Learned estimates of DFT results for known or invented materials (not first-principles results):

formula  symmetry  case  method  remark  result
NiAl(110)/BaO-terminated cubic perovskite-structured BaSnO₃(001) interface  -  -  ML-r2SCAN+rVV10 with HSE06 band edges  -  barrier height ΦBn -0.52 eV
PtTe contact on 3C-SiC(110)  -  -  ML-r2SCAN with HSE06 band edges  this method failed a lab check  barrier height ΦBn 0.57 eV
Ca₃Zr₂Ti₃In₄Ru₁₂  P-31m  -  ML-DFT (r2SCAN)  -  E_form -0.32 eV/atom
Fm-3m Ag(100)/Pm-3m SrTiO₃(100)  -  -  ML-r2SCAN+rVV10 with HSE06 band edges  this method failed a lab check  barrier height ΦBn 0.20 eV
BaSr₃Pt₈(11-23) surface  R3m  -  ML-RPBE  -  Ead of Cl using RPBE -2.21 eV
P4/mmm NbRu(111)/Fm-3m CoO(100)  -  -  ML-r2SCAN+rVV10 with HSE06 band edges  this method failed a lab check  barrier height ΦBn 2.03 eV
Ti₄W₅Al(310) surface  P4/m  -  ML-DFT (r2SCAN)  -  WF 4.24 eV
NaCuBeSnS4  I-4  (100) surface  ML-DFT (r2SCAN)  -  surface energy σ 0.49 J/m²
Tl(0001) on MoN(10−10) (δ-MoN structure)  -  -  ML-r2SCAN+rVV10  this method failed a lab check  work of separation 1.03 J/m²
a-Fe₇₃B₂₄P₃  -  -  ML-DFT (r2SCAN)  a learned potential made the glass; the modulus is about 15% above a fully relaxed glass's  modulus of elasticity 186 GPa
ScTi₂N₃  Immm  -  ML-DFT (r2SCAN)  -  plasma energy ħω_p 5.95 eV
ω-Hf  -  isolated In solute atom  ML-DFT (r2SCAN)  -  enthalpy of solution from the pure element -0.49 eV
BaSe  Fm-3m  at 300 K  ML-r2SCAN+rVV10  -  lattice thermal conductivity κ_pure of isotopically pure material 10.2 W m-1 K-1
glassy Te₆₉Sb₁₅Ge₁₂Si₄  -  -  ML-r2SCAN+D3  a learned potential made the glass  estimated band gap excluding tail states 0.95 eV
C₂₂H₁₆MnN₁₄S₂  P-1  -  ML-r2SCAN+rVV10  -  hole eff. mass 18.4 m_e
Cu₂InGaS₄  I-4  Ti_In defect  ML-r2SCAN with HSE06 band edges  further charges may be stable  transition level ε(0/-1) measured from the VBM 1.83 eV